Approximate values from a learned model for real and hypothetical materials

Within ML-r2SCAN+rVV10, a film of CuZn(110) on rutile-type MgF2(100) (remark: this method failed a lab check) is found to have a separation work of 0.27 J/m2.

amorphous S45Ge42Si13 was studied in ML-r2SCAN+D3 (remark: a learned potential made the glass), where its ΔE_form equals -0.23 eV/atom.

The (001) surface of zinc beryllium telluride (ZnBe3Te4) (space group P-4m2, No. 115) was studied in ML-r2SCAN+rVV10, where its ionization potential equals 5.18 eV.

Within an ML model of the study of adsorption in HSE06+D4 (starting from r2SCAN's structures), the (113) surface of lanthanum(III) selenide (space group Fddd, No. 70) is found to have an E_ads(O) from HSE06+D4 of 0.85 eV.

Ba2AcPaP4 (space group P2/m) was studied in ML-r2SCAN+rVV10, where its predicted band gap equals 0.43 eV.

the GaAs(110)/Co interface was studied in ML-r²SCAN, where its specific interface energy γi equals 1.92 J/m2.

Within ML-HSE, H on O's site in Li3NbO4 (space group I-43m) (remark: further charges may be stable) is found to have a charge-state transition level (0/-1) referenced to the VBM of 4.72 eV.

Within ML-r2SCAN with HSE06's shift, amorphous Si57Fe43 oxynitride with 36% N (remark: a learned potential made the glass; this method failed a lab check) is found to have a predicted Tauc gap of 3.83 eV.

Within ML-r²SCAN, barium bismuth nitride (Ba2BiN2) (space group C2/m, No. 12) is found to have a ħω_p of 1.98 eV.

Within ML-r²SCAN, intermetallic Mg4Zr (space group P-6m2, No. 187) is found to have a predicted band gap of 0.00 eV.

Within an ML model of a dielectric-dependent hybrid + spin-orbit coupling, SrHf0.5Ti0.5O3/CaHfO3 on SrTiO3(001) (remark: this method failed a lab check) is found to have a VBM of SrHf0.5Ti0.5O3 relative to CaHfO3 of 0.19 eV.

amorphous W54Si31P15 was studied in ML-r²SCAN (remark: a learned potential made the glass; the modulus is about 15% above a fully relaxed glass's), where its E equals 212 GPa.